Predictions of a model fitted to DFT for materials that may not exist (not simulated directly)

We ran ML-r2SCAN+rVV10 on (ZrO2)0.693(P2O5)0.124(B2O3)0.098(Al2O3)0.085 glass (remark: a learned potential made the glass) and found that its E is 99 GPa. We ran ML-HSE06+SOC on In0.125Al0.3125Ga0.5625N/Al0.5625Ga0.4375N, strained to AlN (0001) (remark: this method failed a lab check) and found that its CBO (Al0.5625Ga0.4375N relative to In0.125Al0.3125Ga0.5625N) is 0.78 eV. We ran ML-r2SCAN+rVV10 on (SiO2)0.734(B2O3)0.234(Al2O3)0.032 glass (remark: a learned potential made the glass) and found that its formation energy is -2.83 eV per atom. When HgZn3Te4 (Pmn21) is calculated with ML-DD-RSH-CAM with spin-orbit coupling, the predicted band-gap energy is 1.72 eV. We ran ML-HSE06+SOC on Al0.8125Ga0.1875P/Al0.3125Ga0.6875P, strained to GaAs (110) (remark: this method failed a lab check) and found that its CBO (Al0.3125Ga0.6875P relative to Al0.8125Ga0.1875P) is 0.19 eV. When Ba5Np4O15 (Ima2) is calculated with ML-DFT (r2SCAN), the r2SCAN-BTE orientationally averaged lattice thermal conductivity at 300 K in the isotopically pure limit is 1.27 W/m-K. When LaCu2O4 (C2/c) is calculated with ML-r2SCAN+U and HSE06, the electronic part of the relative permittivity (εel) is 5.94. When a (110)-oriented surface of SiCO4 (I-4) (from the bulk band edges) is calculated with ML-hybrid DFT (HSE06), the ionisation energy is 11.41 eV.